Estimates for ideal, clean interfaces

| compound | method | remark | interfacial work of separation [J/m2] |
|---|---|---|---|
| P63/mmc Dy(10-10) on P4/mmm TiAl(101) | estimated r2SCAN+rVV10 | - | 2.5 |
| NdOCl(001)/CdCN$_{2}$(01-12) interface | estimated r2SCAN+rVV10 | - | 0.3 |
| Sr$_{2}$NBr(10-14)/RbO(011) interface | estimated r2SCAN+rVV10 | - | 0.3 |
| Nb$_{5}$Ge$_{3}$(110)/BaI$_{2}$(101) interface | estimated r2SCAN+rVV10 | this method failed a lab check: work of separation | 0.9 |
| LaOF(100)/K$_{2}$S$_{3}$(100) interface | estimated r2SCAN+rVV10 | - | 0.5 |
| Cs$_{2}$P$_{3}$(001)/BAs(110) interface | estimated r2SCAN+rVV10 | - | 0.3 |
| Hf-ended SrHfO$_{3}$(010) covered by Cd(0001) | estimated r2SCAN+rVV10 | this method failed a lab check: a work of adhesion's change between two substrates | 0.7 |
| NiSb(10-10)/YIr$_{2}$(110) interface | estimated r2SCAN+rVV10 | - | 2.8 |
| Fm-3m Co2FeAl(100) on P6/mmm CoSn(10-10) | estimated r2SCAN+rVV10 | - | 3.2 |
| NdB$_{6}$(111)/TaSb$_{2}$(001) interface | estimated r2SCAN+rVV10 | - | 2.2 |
| Mo$_{3}$Ge(111)/MnPS$_{3}$(001) interface | estimated r2SCAN+rVV10 | this method failed a lab check: work of separation | 2 |
| NbRh$_{3}$(111)/V$_{3}$B$_{2}$(100) interface | estimated r2SCAN+rVV10 | - | 5.1 |
| Nb$_{6}$C$_{5}$(110)/Cu$_{3}$Ge(001) interface | estimated r2SCAN+rVV10 | - | 2.9 |
| Ag$_{3}$Sn(001)/KAlF$_{4}$(102) interface | estimated r2SCAN+rVV10 | this method failed a lab check: work of separation | 0.3 |
| I4/mcm Hf2Ge(112) on P63/mcm Nb5N6(0001) | estimated r2SCAN+rVV10 | - | 3.7 |
| Pm-3n Mo3Ge(100) on P-43m Cu3VSe4(100) | estimated r2SCAN+rVV10 | this method failed a lab check: work of separation | 1.8 |
| Fm-3m TaC(100) on P63/mmc MoS2(0001) | estimated r2SCAN+rVV10 | this method failed a lab check: work of separation | 0.7 |
| P63/mmc Cd(0001) on P63/mmc Ti2AlC(0001) | estimated r2SCAN+rVV10 | - | 3.2 |
| P63/mcm Hf5Ge3(10-10) on Pnma YF3(010) | estimated r2SCAN+rVV10 | this method failed a lab check: work of separation | 1.2 |
| Fe(100)/Bi(01-15) interface | estimated r2SCAN+rVV10 | - | 2 |
| W$_{2}$B(001)/HfW$_{2}$(100) interface | estimated r2SCAN+rVV10 | - | 6.5 |
| Ba$_{2}$ZnSb$_{2}$(110)/BaS$_{3}$(101) interface | estimated r2SCAN+rVV10 | - | 0.6 |
| ZnPtF$_{6}$(01-12)/AlInN$_{2}$(010) [wurtzite (10-10)] interface | estimated r2SCAN+rVV10 | - | 1.2 |
| TaRu(110)/ScB$_{2}$(11-20) interface | estimated r2SCAN+rVV10 | - | 4.8 |